## Sc3S (#123)
ML-r2SCAN+rVV10 results
highest plasma frequency: 3.04 eV

## ScAgZn4 (#44)
ML-DFT (r2SCAN) results
highest plasma frequency: 5.01 eV

## Zr3Au4Y2 (#12)
ML-DFT (r2SCAN) results
highest plasma frequency: 3.39 eV

## ZrVTc (#74)
ML-DFT (r2SCAN) results
highest plasma frequency: 4.25 eV

## Y2Co2Ag (#65)
ML-DFT (r2SCAN) results
highest plasma frequency: 3.54 eV

## Y3Sc2PaPd6Au24 (#160)
ML-DFT (r2SCAN) results
highest plasma frequency: 3.56 eV

## Ag3Pd3GaO8 (C2/m)
ML-DFT (r2SCAN) results
highest plasma frequency: 1.23 eV

## Zr2Pd3PtTa4 (#115)
ML-DFT (r2SCAN) results
highest plasma frequency: 4.26 eV

## Hf4Ga2In (#166)
ML-DFT (r2SCAN) results
highest plasma frequency: 3.67 eV

## YRh2Cu4 (#139)
ML-DFT (r2SCAN) results
highest plasma frequency: 4.42 eV

## AuAl13 (#12)
ML-DFT (r2SCAN) results
highest plasma frequency: 8.17 eV

## CaIr3P2 (#12)
ML-DFT (r2SCAN) results
highest plasma frequency: 3.39 eV

## LaRuGeN (#129)
ML-DFT (r2SCAN) results
highest plasma frequency: 3.01 eV

## Ca6Hf6Te5Se3 (#12)
ML-r2SCAN+rVV10 results
highest plasma frequency: 2.58 eV

## GeTa3Sb8 (#10)
ML-DFT (r2SCAN) results
highest plasma frequency: 2.66 eV

## Gd2Mo3B6 (#65)
ML-DFT (r2SCAN) results
highest plasma frequency: 3.25 eV

## CaPdGaAl (#160)
ML-DFT (r2SCAN) results
highest plasma frequency: 5.94 eV

## Sc4PdCu3 (P4/mmm)
ML-DFT (r2SCAN) results
highest plasma frequency: 5.39 eV

## Ba2Ni2Ga (#15)
ML-DFT (r2SCAN) results
highest plasma frequency: 2.57 eV

## YSc2RhIn2Zn3 (Amm2)
ML-DFT (r2SCAN) results
highest plasma frequency: 4.15 eV

## MnCo2AsC (#123)
ML-DFT (r2SCAN) results
highest plasma frequency: 3.24 eV

## AuSn4Sb3 (R3m)
ML-r2SCAN+rVV10 results
highest plasma frequency: 3.34 eV

## Y2PdGe3 (#25)
ML-DFT (r2SCAN) results
highest plasma frequency: 4.00 eV

## Hf4FeNi (#97)
ML-DFT (r2SCAN) results
highest plasma frequency: 2.56 eV

## LaWN2 (#5)
ML-DFT (r2SCAN) results
highest plasma frequency: 2.00 eV

## VFe6Si (#123)
ML-DFT (r2SCAN) results
highest plasma frequency: 4.30 eV

## Ni3Ag5Mo5Pt2 (#99)
ML-DFT (r2SCAN) results
highest plasma frequency: 5.26 eV

## Ca3Al4Pd4 (C2/m)
ML-DFT (r2SCAN) results
highest plasma frequency: 4.69 eV

## Fe7In3 (P21/m)
ML-DFT (r2SCAN) results
highest plasma frequency: 4.64 eV

## Y12Co3CuPdAu3 (#21)
ML-DFT (r2SCAN) results
highest plasma frequency: 1.90 eV

## In6Rh5Au (#65)
ML-DFT (r2SCAN) results
highest plasma frequency: 5.50 eV

## ZrTi3BiAs2Au2 (#6)
ML-DFT (r2SCAN) results
highest plasma frequency: 2.34 eV